Predictions of a model fitted to DFT for materials that may not exist

We ran ML-r²SCAN+rVV10 with HSE06 band edges on interstitial Te in SrGeTe2 in R3m (remark: further charges may be stable) and found that its transition level ε(0/-1) measured from the VBM is 0.96 eV.

We ran ML-HSE on a carbon-for-arsenic substitution in Ba7ZnGe8As16 in I-42d (remark: further charges may be stable) and found that its transition level ε(0/-1) measured from the VBM is 0.06 eV.

We ran ML-r²SCAN with HSE06 band edges on the cerium vacancy in RbCeO(AsO4) in C2/c (remark: further charges may be stable) and found that its transition level ε(0/-1) measured from the VBM is 1.74 eV.

We ran ML-r²SCAN+rVV10 with HSE06 band edges on an iron-for-indium substitution in AgInTeSe in Cc (remark: further charges may be stable) and found that its transition level ε(0/-1) measured from the VBM is 0.62 eV.

We ran ML-DD-RSH-CAM on a rhodium-for-tantalum substitution in LaTaO4 in C2/c (remark: further charges may be stable) and found that its transition level ε(0/-1) measured from the VBM is 2.25 eV.

When a tantalum-for-tungsten substitution in SrWON2 in P1 is calculated with ML-r²SCAN with HSE06 band edges (remark: further charges may be stable), the transition level ε(0/-1) measured from the VBM is 0.14 eV.

When an aluminum-for-titanium substitution in MgTi2BeN4 in R-3m is calculated with ML-r²SCAN with HSE06 band edges (remark: further charges may be stable), the transition level ε(0/-1) measured from the VBM is 0.00 eV.

When an arsenic-for-selenium substitution in ordered ZnSe0.5S0.5 in P3m1 is calculated with ML-HSE (remark: further charges may be stable), the transition level ε(0/-1) measured from the VBM is 0.68 eV.

When a boron-for-germanium substitution in ordered CdGe0.5Si0.5As2 in I-4 is calculated with ML-r²SCAN+rVV10 with HSE06 band edges (remark: further charges may be stable), the transition level ε(0/-1) measured from the VBM is 0.00 eV.

We ran ML-HSE on a magnesium-for-gallium substitution in CdGaPSe in R3m (remark: further charges may be stable) and found that its transition level ε(0/-1) measured from the VBM is 0.04 eV.

We ran ML-HSE on an iron-for-yttrium substitution in YScO3 in Ibca (remark: further charges may be stable) and found that its transition level ε(0/-1) measured from the VBM is 3.09 eV.

When antisite aluminum on the strontium sublattice in Sr3Al2O6 in P1 is calculated with ML-HSE (remark: further charges may be stable), the transition level ε(0/-1) measured from the VBM is 4.58 eV.

When a carbon self-interstitial in Mg2C in Imm2 is calculated with ML-r²SCAN with HSE06 band edges (remark: further charges may be stable), the transition level ε(0/-1) measured from the VBM is 1.08 eV.

When a nickel-for-zinc substitution in ZnCaSi2N4 in I-4 is calculated with ML-HSE (remark: further charges may be stable), the transition level ε(0/-1) measured from the VBM is 3.14 eV.

We ran ML-DD-RSH-CAM on antisite phosphorus on the gallium sublattice in chalcopyrite Ga0.5Al0.5P (remark: further charges may be stable) and found that its transition level ε(0/-1) measured from the VBM is 2.21 eV.

We ran ML-r²SCAN+rVV10 with HSE06 band edges on K on Ba's site in BaPdS2 in Cmcm (remark: further charges may be stable) and found that its transition level ε(0/-1) measured from the VBM is 0.17 eV.

When Ti on Zn's site in CdZnSe2 in Cm is calculated with ML-HSE (remark: further charges may be stable), the transition level ε(0/-1) measured from the VBM is 2.49 eV.

When a nitrogen-for-oxygen substitution in Sr6Pd5O15 in C2 is calculated with ML-HSE (remark: further charges may be stable), the transition level ε(0/-1) measured from the VBM is 1.19 eV.

When the silver vacancy in K3Ag3As2 in R-3m is calculated with ML-r²SCAN+rVV10 with HSE06 band edges (remark: further charges may be stable), the transition level ε(0/-1) measured from the VBM is 0.76 eV.

We ran ML-r²SCAN+rVV10 with HSE06 band edges on a cobalt-for-zinc substitution in Cd2ZnTe3 in Cc (remark: further charges may be stable) and found that its transition level ε(0/-1) measured from the VBM is 1.51 eV.

We ran ML-r²SCAN with HSE06 band edges on As on S's site in Ir2S3 in Pbcn (remark: further charges may be stable) and found that its transition level ε(0/-1) measured from the VBM is 0.01 eV.

When a nitrogen-for-tellurium substitution in ordered CuGa0.5Al0.5Te2 in I-4 is calculated with ML-HSE (remark: further charges may be stable), the transition level ε(0/-1) measured from the VBM is 0.03 eV.

We ran ML-HSE on Zn vacancy in ZnAs in Pbca (remark: further charges may be stable) and found that its transition level ε(0/-1) measured from the VBM is 0.00 eV.

We ran ML-HSE on P on S's site in BaAu2SnS4 in C2221 (remark: further charges may be stable) and found that its transition level ε(0/-1) measured from the VBM is 0.41 eV.